Machine-learning estimates, not calculations

{"compound": "monoclinic HfO2", "space_group": "P21/c", "system": "I on O's site next to Sn on Hf's site", "method": "estimated HSE06", "binding energy (positive if they attract) (I_O(+1) + Sn_Hf(0) → I_O–Sn_Hf(+1)) [eV]": 0.59}
{"compound": "3C-carborundum", "space_group": "F-43m", "system": "vacancy-mediated I diffusion on the Si sublattice, q=+1", "method": "surrogate r2SCAN", "migration barrier [eV]": 5.72}